Crystal, Space group, System, Functional, Remark, Result
Ga5CuSe6S2, No. 111, -, ML-r²SCAN, -, formation energy -0.7 eV per atom
melt-quenched amorphous 77.3SiO2·22.7P2O5, -, -, ML-r²SCAN with HSE06's shift, a learned potential made the glass; this method failed a lab check, predicted Tauc gap 7.7 eV
InAlVF6, P312, -, ML-r²SCAN+U and HSE06, -, static dielectric constant 10
Ru2Si on GaN(0001), -, -, ML-r²SCAN, -, interface energy 1.9 J/m²
BaMg3Zr4O12, Pm, "neutral O vacancy, O-rich", ML-r²SCAN, -, formation energy 6.7 eV
PtRh2Te6, No. 65, (201) surface plane, ML-r²SCAN, -, work function 4.9 eV
Cr(110) on MoB(112) (α-MoB structure), -, -, ML-r²SCAN+rVV10, this method failed a lab check, work of separation 4.5 J/m²
Cr(110) on Si2N2O(010) (sinoite structure), -, -, ML-r²SCAN+rVV10, this method failed a lab check, work of separation 2.9 J/m²